# ML estimates for real and hypothetical materials

When a film of cubic OsSi (100) on cubic Cu3NbS4 (100) is calculated with ML-r2SCAN+rVV10 with HSE06 band edges, the VBO (film − the substrate) is 1.38 eV.
We ran ML-r2SCAN+rVV10 on Zr2SiHg6Ge3S12 (Fddd) and found that its estimated band gap is 0.24 eV.
We ran ML-r²SCAN on ScW31 (Fm-3m) and found that its formation energy from the elements is 0.01 eV atom⁻¹.
We ran ML-r²SCAN on the (100) surface of V3CrB4 (Pmm2) and found that its electron work function is 4.01 eV.
We ran ML-r²SCAN on a (10-14)-oriented surface of LiYSe2 (R-3m) and found that its ionisation energy is 5.32 eV.
We ran ML-r²SCAN on CsBiUO6 (Imma) and found that its effective mass (holes) is 2.30 m_e.
We ran ML-r2SCAN+D4 on a (101)-oriented surface of Mg2TaNbTe6S6 (Pm) and found that its electron work function is 5.09 eV.
We ran ML-r²SCAN on a (103)-oriented surface of Ga3TaPd4 (I4/mmm) and found that its surface formation energy is 1.24 J m-2.
When LaPd7Cu5 (Pmc21) is calculated with ML-r²SCAN, the formation energy from the elements is -0.31 eV atom⁻¹.
We ran ML-r2SCAN+rVV10 on a film of hexagonal Ru (0001) on grossite CaAl4O7 (100) (remark: this method failed a lab check) and found that its work of separation is 0.86 J m-2.
When Fr2Cs4Y3F15 (P-1) is calculated with ML-r²SCAN (remark: without LO-TO splitting), the top zone-centre optical mode is 481 cm⁻¹.
When Al8Si11ReN24 (Pmm2) is calculated with ML-r²SCAN, the bulk modulus B is 201 GPa.